Task: estimate the ML-r²SCAN result for TlIn7Te4Se16 (P21, #4).
Answer: r2SCAN electronic dielectric constant 9

Q: What does ML-r²SCAN give for YScO2(O2) (Cm, #8)?
A: The high-frequency dielectric constant is 4.2.

Task: estimate the ML-HSE06 result for Hg2SiSe2O2 (P21/m, #11).
Answer: high-frequency dielectric constant 5.6

Q: What does ML-r2SCANh give for TaSbO5 (Cc)?
A: The high-frequency dielectric constant is 4.2.

Task: estimate the ML-r²SCAN result for CaCd2O3 (Immm, #71).
Answer: high-frequency dielectric constant 4.7

Task: estimate the ML-r²SCAN result for Ag2MgSiO4 (I-4, #82).
Answer: high-frequency dielectric constant 3.7

Q: What does ML-HSE06 give for C2H6ClN5 (P212121)?
A: The high-frequency dielectric constant is 2.6.

Task: estimate the ML-r²SCAN result for Sc2ZrMoO8 (Cmmm, #65).
Answer: high-frequency dielectric constant 5.4

Task: estimate the ML-HSE06 result for NaCd2InTe4 (Cmcm, #63).
Answer: high-frequency dielectric constant 6.7

Q: What does ML-PBEsol+U give for Lu2ZrTa2O9 (Fmm2)?
A: The high-frequency dielectric constant is 6.1.

Q: What does ML-HSE06 give for OsSeS (P213, #198)?
A: The high-frequency dielectric constant is 13.

Q: What does ML-HSE06, on the structure from r2SCAN give for Sr2Hf7O16 (R-3, #148)?
A: The ε∞ (HSE06) is 4.0.

Task: estimate the ML-r²SCAN result for LiAlSiO4 (P1, #1).
Answer: high-frequency dielectric constant 2.4

Q: What does ML-r2SCAN and r2SCAN+rVV10 give for CrPBrF9 (Pc, #7)?
A: The high-frequency dielectric constant is 2.4.

Q: What does ML-HSE06 give for B2Se5 (Cc, #9)?
A: The high-frequency dielectric constant is 5.9.

Task: estimate the ML-HSE06 result for Eu2SiS4 (P21/m).
Answer: high-frequency dielectric constant 4.8

Task: estimate the ML-HSEsol result for Al4SiS4 (I-4).
Answer: high-frequency dielectric constant 5.9

Q: What does ML-r²SCAN give for Mg3Ga2Se6 (R3, #146)?
A: The r2SCAN electronic dielectric constant is 5.2.

Task: estimate the ML-r²SCAN result for Na4CdP2 (Cc, #9).
Answer: high-frequency dielectric constant 7.1

Q: What does ML-r2SCAN+rVV10 and HSE06 give for CdV2F12 (P-1, #2)?
A: The high-frequency dielectric constant is 2.6.

Task: estimate the ML-HSE06 result for Rb2LiErF6 (Fm-3m, #225).
Answer: high-frequency dielectric constant 2.1

Q: What does ML-HSE06 give for Li3As (Fm-3m, #225)?
A: The high-frequency dielectric constant is 7.6.

Task: estimate the ML-HSE06 result for C24H16N8O12 (P-1, #2).
Answer: high-frequency dielectric constant 3.1

Task: estimate the ML-r2SCAN and r2SCAN+rVV10 result for BaTl4GeS5 (P-1, #2).
Answer: high-frequency dielectric constant 6.8

Q: What does ML-r2SCAN+rVV10 and HSE06 give for Cs2MnTe2 (P-4m2, #115)?
A: The high-frequency dielectric constant is 4.4.

Task: estimate the ML-r2SCAN and r2SCAN+rVV10 result for TlHfS2Cl (P21/m, #11).
Answer: high-frequency dielectric constant 6.0

Task: estimate the ML-r²SCAN result for SbInO3 (Pnma).
Answer: high-frequency dielectric constant 5.4

Q: What does ML-HSE06 give for KBa2SnBiH2(CN2) (P3m1, #156)?
A: The high-frequency dielectric constant is 6.1.

Q: What does ML-HSE06 give for Mg2WO4(CrO3) (P21)?
A: The high-frequency dielectric constant is 4.3.

Q: What does ML-r2SCAN+U and HSE06 give for GaRuO3 (R32)?
A: The high-frequency dielectric constant is 6.6.

Task: estimate the ML-r2SCANh result for TiGe2O6 (P42/mnm, #136).
Answer: high-frequency dielectric constant 4.7

Task: estimate the ML-r²SCAN result for Bi3AlS6 (P21/m, #11).
Answer: r2SCAN electronic dielectric constant 9